Machine-learning estimates, not calculations

surrogate HSE06 gives Nb on Hf's site next to Zr on Hf's site in monoclinic HfO2 an energy gain upon Nb_Hf(0) + Zr_Hf(0) → Nb_Hf–Zr_Hf(0) of 0 eV.